Q: What does ML-r2SCAN+rVV10 give for a-In0.48Bi0.36W0.16Ox (remark: a learned potential made the glass)?
A: The mass per unit volume is 7.5 g/cm^3.

Task: estimate the ML-r²SCAN result for triclinic CsY2AlCr2S8 in P-1, #2.
Answer: hole effective mass 4 m0

Q: What does ML-DD-RSH-CAM give for a vacancy on the fluorine sublattice (V_F) in tetragonal Na5La4Si4O16F in I-4, #82 (remark: further charges may be stable)?
A: The acceptor ionization energy (0/1-) is 7.3 eV.

Q: What does ML-r²SCAN give for TiTcO4 in I41md?
A: The predicted band gap is 0.7 eV.